ZrBe6Pb6S14 [I4/mcm] by ML-r2SCAN+rVV10 → estimated band gap volume deformation potential 2.56 eV
Hg2NaAgO3 [P21/c] by ML-DFT (r2SCAN) → estimated band gap volume deformation potential 0.94 eV
Sb2GaCrO6 [R3] by ML-r2SCAN+U → estimated band gap volume deformation potential -0.15 eV
C8H12SrN2O2 [C2/c] by ML-r2SCAN+rVV10 → estimated band gap volume deformation potential 1.55 eV
NaInMo2O8 [C2/c] by ML-DFT (r2SCAN) → estimated band gap volume deformation potential -0.67 eV
SrP2O6 [C2/m] by ML-DFT (r2SCAN) → estimated band gap volume deformation potential -3.30 eV
NaVLa2O7 [P21/c] by ML-r2SCAN+U → estimated band gap volume deformation potential 1.81 eV
Ge2SnSe6 [C2/c] by ML-r2SCAN+rVV10 → estimated band gap volume deformation potential 0.45 eV
Cu2ScYO4 [P-3m1] by ML-DFT (r2SCAN) → estimated band gap volume deformation potential -1.07 eV
CoCaO3 [P6_3/mmc] by ML-r2SCAN+U → estimated band gap volume deformation potential 1.66 eV
Al2BiScO6 [C2/c] by ML-DFT (r2SCAN) → estimated band gap volume deformation potential -1.79 eV
CaPt2Se4 [P21/m] by ML-DFT (r2SCAN) → estimated band gap volume deformation potential 1.44 eV
BaSnSeS [Pmm2] by ML-r2SCAN+rVV10 → estimated band gap volume deformation potential 2.66 eV
V2BaO6 [P1] by ML-DFT (r2SCAN) → estimated band gap volume deformation potential 0.51 eV
Ca3In2O5F2 [I4/mmm] by ML-DFT (r2SCAN) → estimated band gap volume deformation potential -4.78 eV
KN2SO2F5 [P2_1/m] by ML-r2SCAN+rVV10 → estimated band gap volume deformation potential 0.29 eV
NbCrMg2O6 [P2_1/m] by ML-r2SCAN+U → estimated band gap volume deformation potential 1.84 eV
Li4Be3ZnP4 [P4/nmm] by ML-DFT (r2SCAN) → estimated band gap volume deformation potential 1.02 eV
AgScBaS3 [P2_1/m] by ML-r2SCAN+rVV10 → estimated band gap volume deformation potential 1.35 eV
Au2BaSr4O8 [I4/mmm] by ML-DFT (r2SCAN) → estimated band gap volume deformation potential -0.19 eV
AgLaTe2 [P-42_1m] by ML-r2SCAN+rVV10 → estimated band gap volume deformation potential 1.31 eV
XeCO3F [P2_1/c] by ML-r2SCAN+rVV10 → estimated band gap volume deformation potential 0.75 eV
ZnRb4Te5 [C2/c] by ML-DFT (r2SCAN) → estimated band gap volume deformation potential 0.41 eV
MgCa2S3 [Imm2] by ML-r2SCAN+rVV10 → estimated band gap volume deformation potential 2.46 eV
PdNa2F6 [P4_2/mnm] by ML-DFT (r2SCAN) → estimated band gap volume deformation potential -0.48 eV
Ca2ZrSi4O12 [P4/nbm] by ML-r2SCAN+U → estimated band gap volume deformation potential -2.92 eV
SnCaI4 [P2/m] by ML-r2SCAN+rVV10 → estimated band gap volume deformation potential 2.43 eV
ScCrWO6 [P-31c] by ML-r2SCAN+U → estimated band gap volume deformation potential 1.46 eV
SnMgBaSb2O7 [Imma] by ML-DFT (r2SCAN) → estimated band gap volume deformation potential 0.81 eV
CaSiSeO6 [P-31c] by ML-DFT (r2SCAN) → estimated band gap volume deformation potential -4.82 eV
Ag6ZnMg3Se3O16 [Cm] by ML-DFT (r2SCAN) → estimated band gap volume deformation potential -0.31 eV